Estimated by a model fitted to DFT

We ran ML-estimated HSE06 on the Sr-on-Hf substitution as a nearest neighbour of Sn occupying one Hf site in polar orthorhombic HfO2 (remark: shallow levels aren't counted) and found that its transition level above valence band (0/-2) is 1.3 eV.